This document contains no calculations or measurements, only machine-learned estimates of what each named method would give. Some random noise has been added.

At the ML-estimated r2SCAN+rVV10 level, the work of separation for the Na(110)-on-B-ended rhombohedral MoB2-type MoB2(0001) interface carrying C at 0.83 monolayer coverage (remark: this method has passed no lab check, and failed one on pairs that react) is 1.7 J/m².
Q: What is the ML-estimated r2SCAN relaxed adhesion energy (work per area to split the interface, minimized over which surface keeps the impurity) for Nb(110) on polar orthorhombic hafnia-type HfO2(210) with an amount of H equivalent to 2/3 ML between them (remark: not checked against measurements)? A: 1.1 J/m².
Density functional theory with ML-estimated r2SCAN puts the film-substrate work of separation (including relaxation, with the impurity remaining on the surface where it is more stable) for the TiAl(101)/Ti-ended Mn5Si3-type Ti5Si3(0001) junction incorporating B at a dose of 1.3e15 cm^-2 (remark: not checked against measurements) at about 3.7 J/m².
Question: For X1 oxyorthosilicate-type La2SiO5(-101) coated with TiAl(101), with O at 4.1 atoms per nm² at the boundary (remark: this method failed a lab check: a work of adhesion's change between two substrates), what is the relaxed film-substrate work of separation in ML-estimated r2SCAN+rVV10? Answer: 1.20 J/m².
